ML-r²SCAN+rVV10 with HSE06 band edges predicts that Cd (0001) bonded to LaInO3 (100) has an electron barrier of 1.3 eV.

ML-r²SCAN gives YScAl3 [P63/mmc] a predicted band gap of 0.0 eV.

ML-r²SCAN gives H2Hf3(001) [Immm] a surface energy of 1.7 J/m².

ML-HSE06+SOC predicts that GaAs/MgS0.8125Se0.125Te0.0625 on GaAs(001) (remark: this method failed a lab check) has a hole barrier from the first layer into the second of 1.7 eV.

an ML model of a learned potential predicts that amorphous Al67Si20Mg13 oxide has a density of 2.8 g/cm³.

ML-r²SCAN+rVV10 with HSE06 band edges gives the cubic Cu3TaS4 (100)/hexagonal AlN (10-10) heterojunction a valence offset (film less substrate) of 0.6 eV.

ML-r²SCAN+rVV10 with HSE06 band edges predicts that RuAl (110) bonded to Y2O3 (110) has an electron barrier of 2.3 eV.

ML-r²SCAN gives Rh2SnY [I4/mmm] a formation energy of -0.8 eV per atom.

ML-r²SCAN gives La4O26S4Te4 [P-3m1] a hole mass of 5 m_e.

ML-r²SCAN+rVV10 predicts that SrZn5(20-21) [P6/mmm] has a surface energy of 1.1 J/m².

ML-r²SCAN predicts that GeInPd(10-10) [P-62m] has a surface energy of 0.8 J/m².

ML-r²SCAN with HSE06 band edges gives the interface between RhSi and 3C-SiC (110) (remark: this method failed a lab check) an electron barrier of 0.6 eV.

ML-r²SCAN gives F6GaKNa2 [R3] a shear modulus of 20 GPa.

ML-GGA-PBEsol predicts that τ-boride Al2B6Co21 has a phonon-limited resistivity at 300 K of 66 μΩ cm.

ML-r²SCAN predicts that Sr2Pt3InSn4 [P-4m2] has a shear modulus of 24 GPa.

ML-r²SCAN with HSE06's shift predicts that a-Ge41As33Te26 (at.%) (remark: a learned potential made the glass; this method failed a lab check) has a predicted Tauc gap of 0.4 eV.

ML-r²SCAN+rVV10 gives F-43m AlP(100) on F-43m BN(110) (remark: this method failed a lab check) a work of separation of 0.9 J/m².

ML-r²SCAN predicts that AuMn2Ti [P4/nmm] has a bulk modulus of 107 GPa.

ML-r²SCAN+D4 predicts that AgBi2Y6(30-31) [P-62m] has a work function of 3.2 eV.

ML-HSE06 predicts that C3H11N6O3AsS2 [P-1] has a predicted band gap of 4.3 eV.

ML-HSE06 on a learned potential's paths gives V_{Sr} migration in K2P2Sr [P2_1/m] (ion charge: 2, path: the easiest) a migration barrier of 0.9 eV.

ML-r²SCAN gives a Sb3Sc gate electrode on a-ZrO2 (remark: a learned potential made the glass; this method failed a lab check) an effective work function of 3.9 eV.

ML-r²SCAN gives C9Fe6In2Mg3Ti4 [P6_3/mmc] a predicted band gap of 0.0 eV.

ML-r²SCAN gives C72LaSi7 [P-3] a shear modulus of 110 GPa.